Machine-learning estimates, not calculations

{"compound": "cubic SrSe(100)/rock-salt NaI(100) interface", "method": "ML-estimated r2SCAN+rVV10", "W_sep [J/m²]": 0.62}
{"compound": "rutile IrO2(110)/cubic YIr2(110) interface", "method": "ML-estimated r2SCAN+rVV10", "W_sep [J/m²]": 3.54}
{"compound": "orthorhombic TiSi(001)/rhombohedral BaGeF6(11-20) interface", "method": "ML-estimated r2SCAN+rVV10", "remark": "this method failed a lab check: work of separation", "W_sep [J/m²]": 0.63}
{"compound": "TiN(001) coating on Pd2Si(10−11)", "method": "ML-estimated r2SCAN+rVV10", "remark": "this method has passed no lab check, and failed one on pairs that react", "W_sep [J/m²]": 1.59}
{"compound": "anti-ThCr2Si2-type La2BiO2(101)/bcc Ta(110) interface", "method": "ML-estimated r2SCAN+rVV10", "W_sep [J/m²]": 2.4}
{"compound": "Ni(111) on TiSi(210) (FeB structure)", "method": "ML-estimated r2SCAN+rVV10", "remark": "this method has passed no lab check, and failed one on pairs that react", "W_sep [J/m²]": 4.01}
{"compound": "P63/mmc TaS2(0001) on P4/mmm Sr2Nb5O9(001)", "method": "ML-estimated r2SCAN+rVV10", "W_sep [J/m²]": 1.78}
{"compound": "rhombohedral PdCoO2(0001)/cubic SrCl2(110) interface", "method": "ML-estimated r2SCAN+rVV10", "remark": "this method failed a lab check: work of separation", "W_sep [J/m²]": 1.22}
{"compound": "orthorhombic ScAlN2(010) [wurtzite (10-10)]/rhombohedral RbLaS2(10-11) interface", "method": "ML-estimated r2SCAN+rVV10", "W_sep [J/m²]": 1.13}
{"compound": "cubic ScPd3(111)/NiAs-type RhTe(10-10) interface", "method": "ML-estimated r2SCAN+rVV10", "W_sep [J/m²]": 1.86}
{"compound": "cubic LaPb3(110)/trigonal Te(10-10) interface", "method": "ML-estimated r2SCAN+rVV10", "remark": "this method failed a lab check: work of separation", "W_sep [J/m²]": 1.27}
{"compound": "NiAs-type RhTe(10-11)/orthorhombic PtSi(100) interface", "method": "ML-estimated r2SCAN+rVV10", "W_sep [J/m²]": 2.47}